Approximate values from a learned model for materials that may not exist (not calculations).

With ML-r2SCAN+rVV10, we obtain for Co6H6N4Se3Zr (P21/c) an estimated band gap of 0.1 eV.
With ML-DFT (r2SCAN), we obtain for EuCr2Te4 (europium chromium telluride) (R-3m) an estimated band gap of 0.0 eV.